crystal	theory	remark	tensile modulus [GPa]
amorphous Hf92Mo8 oxide	ML-r2SCAN+rVV10	a learned potential made the glass	141
glassy Sn14.3Si11.8Al8.7O65.2	ML-r2SCAN+rVV10	a learned potential made the glass	101
amorphous Si61Cr21Al18 oxynitride with 23% N	ML-r2SCAN+rVV10	a learned potential made the glass	110
glassy AsSbS (atomic ratio As:Sb:S = 10:57:33)	ML-r2SCAN+rVV10	a learned potential made the glass	26.7
amorphous Zr82Zn18 oxide	ML-r2SCAN+rVV10	a learned potential made the glass	134
amorphous Ni77Bi19Al4	ML-r²SCAN	a learned potential made the glass; the modulus is about 15% above a fully relaxed glass's	75
glassy SnN (atomic ratio Sn:N = 87:13, mass density 2.246 g cm⁻³)	ML-r2SCAN+rVV10	a learned potential made the glass	60
melt-quenched amorphous ZnHf (atomic ratio Zn:Hf = 84:16)	ML-r2SCAN+rVV10	a learned potential made the glass	86
glassy K43.5Ge11.6O44.9	ML-r2SCAN+rVV10	a learned potential made the glass	30.2
glassy Si26.9K9.7Mg2.3O61	ML-r2SCAN+rVV10	a learned potential made the glass	45.3
amorphous Al70Si16Y10N4 oxynitride with 50% N	ML-r2SCAN+rVV10	a learned potential made the glass	181
amorphous Al91Si9 oxynitride with 30% N	ML-r2SCAN+rVV10	a learned potential made the glass	183
glassy Al–Mg–Y–O–N (24.7 at.% Al, 13.5 at.% Mg, 6.7 at.% Y, 44.1 at.% O and 11 at.% N)	ML-r2SCAN+rVV10	a learned potential made the glass	139
glassy ZnAsTeSe (atomic ratio Zn:As:Te:Se = 36:25:28:11)	ML-r2SCAN+rVV10	a learned potential made the glass	34.9
glassy In25.7La11.5Ge2.4O60.5	ML-r2SCAN+rVV10	a learned potential made the glass	92
glassy Pb18.2Hf10.7B7.5W3.2O60.4	ML-r2SCAN+rVV10	a learned potential made the glass	46.1